Surrogate-model predictions

## Li(110) [Im-3m]/Si(111) [Fd-3m] junction
ML-estimated r²SCAN+rVV10 results
remark: this method failed a lab check: work of separation
work of separation per unit area: 2.47 J/m2

## Al(111) [Fm-3m]/ZrAl3(001) [I4/mmm] junction
ML-estimated r²SCAN+rVV10 results
work of separation per unit area: 2.19 J/m2

## Pm-3m SrTl(110) on Pm-3m HfRu(110)
ML-estimated r²SCAN+rVV10 results
work of separation per unit area: 2.24 J/m2

## Ag(111) [Fm-3m]/Rh(100) [Fm-3m] junction
ML-estimated r²SCAN+rVV10 results
work of separation per unit area: 3.29 J/m2